Estimated by a model fitted to DFT

tetragonal NbBO4(110)/monoclinic MnPS3(001) interface by surrogate r2SCAN+rVV10 -> separation work 0.2 J/m²
tetragonal Rb2HgO2(001)/tetragonal HfO2(001) interface by surrogate r2SCAN+rVV10 -> separation work 0.3 J/m²
rhombohedral Ga2O3(01-12)/orthorhombic Sr2GeSe4(010) interface by surrogate r2SCAN+rVV10 -> separation work 0.8 J/m²
tetragonal Ta2Ni(211)/hexagonal V2AlC(0001) interface by surrogate r2SCAN+rVV10 -> separation work 5.4 J/m²
cubic Fe3Al(111)/cubic BeSe(111)A interface by surrogate r2SCAN+rVV10 (remark: this method failed a lab check: work of separation) -> separation work 1.8 J/m²
hexagonal NiAs(10-10)/cubic ZrRh3(111) interface by surrogate r2SCAN+rVV10 -> separation work 3.3 J/m²
tetragonal Ti5Se4(110)/hexagonal HfB2(10-11) interface by surrogate r2SCAN+rVV10 -> separation work 1.6 J/m²
hexagonal TaSi2(10-10)/hexagonal NbAu2(10-11) interface by surrogate r2SCAN+rVV10 -> separation work 3.3 J/m²
hexagonal BaTiSi3O9(0001)/cubic C(111) interface by surrogate r2SCAN+rVV10 -> separation work 2.6 J/m²
cubic Fe3Si(111)/tetragonal TiAl(110) interface by surrogate r2SCAN+rVV10 -> separation work 3.5 J/m²
tetragonal SrS2(001)/tetragonal Cs2HgO2(001) interface by surrogate r2SCAN+rVV10 -> separation work 0.3 J/m²
hexagonal AuSn(10-10)/tetragonal CdSnP2(110) interface by surrogate r2SCAN+rVV10 (remark: this method failed a lab check: work of separation) -> separation work 1.4 J/m²
tetragonal Ti3Ge(101)/orthorhombic Ir2Si(001) interface by surrogate r2SCAN+rVV10 -> separation work 4.7 J/m²
Pm-3m NiAl(111) on I-42d AgInS2(101) by surrogate r2SCAN+rVV10 (remark: this method failed a lab check: work of separation) -> separation work 1.7 J/m²
hexagonal YB2(10-11)/cubic Pt(111) interface by surrogate r2SCAN+rVV10 -> separation work 4.2 J/m²
cubic ZrN(100)/cubic Sc4C3(100) interface by surrogate r2SCAN+rVV10 (remark: this method failed a lab check: work of separation) -> separation work 2.7 J/m²